Estimates for ideal, clean interfaces

| crystal | method | remark | work of separation W_sep [J m⁻²] |
|---|---|---|---|
| film of NiAl (110) on C (001) (diamond type) | surrogate r2SCAN+rVV10 | this method failed its lab check | 3.41 |
| Ba₂Bi₂O₅ (101̄)/KAuO₂ (011) junction | surrogate r2SCAN+rVV10 | - | 0.46 |